Approximate values from a learned model for materials that may not exist (not simulated directly)

Calculations on LuMg₂Ir (041) in Cmcm with ML-r²SCAN yield a WF of 3.26 eV.
Calculations on ScMoLa₂ (011) in Pnma with ML-r²SCAN yield a WF of 2.59 eV.
Calculations on TaVAu (211) in Imma with ML-r²SCAN yield a WF of 4.29 eV.
Calculations on Cr₅Co₅Cu₂ (102) in Pmc2₁ with ML-r²SCAN yield a WF of 4.29 eV.
With ML-r²SCAN, we obtain for the (111) surface of Ta3Rh in Pm-3n a WF of 3.87 eV.
Calculations on the (100) surface of CeY2H6 in Immm with ML-r²SCAN yield a WF of 2.82 eV.
Calculations on ZrGe₇ (012) in Pmma with ML-r²SCAN yield a WF of 4.55 eV.
With ML-r²SCAN, we obtain for CaLaNi₂O₆ (121) in P2₁/m a WF of 5.95 eV.
Calculations on Sc₈As₃PO₈ (0001) in P6₃/mcm with ML-r²SCAN yield a WF of 4.63 eV.
Calculations on the (021) surface of Sc28Ti3Bi8Te14As7 in Cm with ML-r²SCAN yield a WF of 3.65 eV.
With ML-r²SCAN, we obtain for the (221) surface of FePtAl2 in Fm-3m a WF of 4.51 eV.
Calculations on the (110) surface of Ge in Im-3m with ML-r²SCAN yield a WF of 4.68 eV.
With ML-r²SCAN, we obtain for ordered HfZnGe₀.₅Si₀.₅ (110) in I4mm a WF of 4.29 eV.
Calculations on the (111) surface of AuAsSe in P1 with ML-r²SCAN yield a WF of 4.98 eV.
With ML-r²SCAN, we obtain for Co₅RhPt₂ (001) in I4/mmm a WF of 5.00 eV.
Calculations on Rh₃Cu₂ (001) in I4/mmm with ML-r²SCAN yield a WF of 4.61 eV.
With ML-r²SCAN+rVV10, we obtain for PaSn₄S₇ (310) in Cm a WF of 4.62 eV.
With ML-r²SCAN, we obtain for EuIrAl₄Si₂ (111) in P4/mmm a WF of 4.10 eV.
With ML-r²SCAN+rVV10, we obtain for the (1-11) surface of La4Sb2PSe in P-1 a WF of 3.17 eV.
Calculations on HfZnGe₂ (112) in P4/nmm with ML-r²SCAN yield a WF of 4.47 eV.
With ML-GGA-PBEsol, we obtain for Ti₃GaAl₂ (0001) in R-3 a WF of 4.04 eV.
With ML-r²SCAN, we obtain for Sc₂HfH₆ (01-14) in P-3m1 a WF of 2.86 eV.
Calculations on Sc₂LaSn (001) in P4/mmm with ML-r²SCAN yield a WF of 2.65 eV.
With ML-r²SCAN, we obtain for the (001) surface of PrCo2Zn in P4/nmm a WF of 2.82 eV.
With ML-GGA-PBEsol, we obtain for BaZnBi₂ (001) in I4/mmm a WF of 4.01 eV.
Calculations on Ca₂Mg₂Cu₆Ga₉ (0001) in R-3m with ML-r²SCAN yield a WF of 3.61 eV.
With ML-r²SCAN, we obtain for Co₃Al₂Ge₂ (001) in Immm a WF of 4.78 eV.
With ML-r²SCAN+rVV10, we obtain for Cu₃Co₃Te₈ (10-11) in R-3m a WF of 4.89 eV.
With ML-r²SCAN, we obtain for Mg₅Al₄ (111) in Pnma a WF of 3.79 eV.
With ML-r²SCAN+rVV10, we obtain for NaCu₂Ga₃ (101) in P4/nmm a WF of 3.55 eV.
With ML-GGA-PBEsol, we obtain for AgAuTe₂ (123) in Immm a WF of 4.92 eV.
With ML-r²SCAN, we obtain for the (131) surface of LaAg4Si2 in Cmmm a WF of 4.06 eV.